Learned estimates of DFT results for known or invented materials (not calculations).

* Y$_{2}$S$_{3}$(103) slab (space group Fddd), from the bulk band edges: ML-HSE06 ionization potential 6.2 eV
* BiScO3 (space group P21/c), (210) surface, from the bulk band edges: ML-HSE06 ionization potential 6.1 eV
* Hf$_{3}$Dy$_{2}$Tb$_{4}$O$_{15}$(10$\bar{2}$) slab (space group P2$_{1}$/c), from the bulk band edges: ML-HSE06 (remark: 4f levels left out) ionization potential 7.1 eV
* Fr$_{2}$MgS$_{2}$O$_{8}$(111) slab (space group C2/c), from the bulk band edges: ML-HSE06 ionization potential 7.0 eV
* Cr$_{2}$GaCsO$_{8}$(001) slab (space group C2/m), from the bulk band edges: ML-r2SCAN ionization potential 5.6 eV
* AlGaCu$_{2}$Se$_{2}$S$_{2}$(100) slab (space group C2), from the bulk band edges: ML-HSE06 ionization potential 5.6 eV
* ZnTlPO$_{4}$(100) slab (space group P2$_{1}$), from the bulk band edges: ML-r2SCAN ionization potential 6.6 eV
* BeZnSe$_{2}$(110) slab (space group I$\bar{4}$2d), from the bulk band edges: ML-HSE06 ionization potential 6.3 eV
* AlCs$_{3}$P$_{2}$(110) slab (space group Ibam), from the bulk band edges: ML-r2SCAN ionization potential 1.7 eV
* ReZn$_{2}$Ti$_{11}$S$_{2}$O$_{22}$(10$\bar{1}$) slab (space group P2$_{1}$/c), from the bulk band edges: ML-HSE06 ionization potential 4.9 eV
* perovskite GaDyO$_{3}$(001) slab, from the bulk band edges: ML-HSE06 (remark: 4f levels left out) ionization potential 7.1 eV
* Ga$_{4}$Bi$_{2}$O$_{9}$(111) slab (space group Pbam), from the bulk band edges: ML-HSE06 ionization potential 6.8 eV
* Bi3InMo2O12 (space group C2/c), (100) surface, from the bulk band edges: ML-r2SCAN ionization potential 7.2 eV
* InBe$_{2}$Si$_{2}$N$_{5}$(110) slab (space group Pna2$_{1}$), from the bulk band edges: ML-r2SCAN ionization potential 5.9 eV
* MnSnO$_{3}$(01$\bar{1}$2) slab (space group R$\bar{3}$m), from the bulk band edges: ML-HSE06 ionization potential 5.7 eV
* YAg$_{2}$SbS$_{4}$(010) slab (space group Pmn2$_{1}$), from the bulk band edges: ML-HSE06 ionization potential 6.0 eV
* Li$_{2}$Rb$_{2}$SiO$_{4}$(101) slab (space group P$\bar{1}$), from the bulk band edges: ML-HSE06 ionization potential 4.5 eV
* Ni$_{2}$As$_{2}$O$_{7}$(001) slab (space group C2/m), from the bulk band edges: ML-HSE06 ionization potential 8.7 eV
* BaN$_{2}$(001) slab (space group Pnma), from the bulk band edges: ML-r2SCAN ionization potential 2.2 eV
* V$_{2}$Sr$_{3}$Si$_{3}$P$_{4}$O$_{24}$(0001) slab (space group R3m), from the bulk band edges: ML-HSE06 ionization potential 8.1 eV
* GdOBr(001) slab (space group P4/nmm), from the bulk band edges: ML-HSE06 ionization potential 8.0 eV
* MoGd$_{2}$O$_{5}$(112) slab (space group P4$_{2}$/m), from the bulk band edges: ML-r2SCAN ionization potential 4.8 eV
* Sn$_{2}$Ag$_{2}$MgGe$_{3}$S$_{10}$(001) slab (space group P$\bar{1}$), from the bulk band edges: ML-r2SCAN ionization potential 5.8 eV
* MoTlH$_{2}$Cl$_{8}$(01$\bar{1}$) slab (space group P$\bar{1}$), from the bulk band edges: ML-HSE06 ionization potential 7.6 eV
* InF2 (space group C2/c), (10-1) surface, from the bulk band edges: ML-HSE06 ionization potential 5.6 eV
* NiZrN$_{2}$(10$\bar{1}$1) slab (space group P6$_{3}$/mmc), from the bulk band edges: ML-HSE06 ionization potential 4.7 eV
* Hf$_{7}$Sr$_{2}$O$_{16}$(11$\bar{2}$0) slab (space group R$\bar{3}$), from the bulk band edges: ML-r2SCAN ionization potential 5.6 eV
* KLa$_{3}$O$_{6}$(11$\bar{2}$0) slab (space group R$\bar{3}$), from the bulk band edges: ML-HSE06 ionization potential 4.4 eV
* ScYTe$_{2}$Se$_{2}$(11$\bar{1}$) slab (space group C2/c), from the bulk band edges: ML-r2SCAN ionization potential 5.4 eV
* Sr$_{2}$SbF(110) slab (space group Cmce), from the bulk band edges: ML-r²SCAN+rVV10 ionization potential 3.2 eV
* K3SeI (space group Pnma), (101) surface, from the bulk band edges: ML-HSE06 ionization potential 3.9 eV
* Pd$_{6}$Mg$_{7}$O$_{19}$(001) slab (space group C2/m), from the bulk band edges: ML-r2SCAN ionization potential 6.5 eV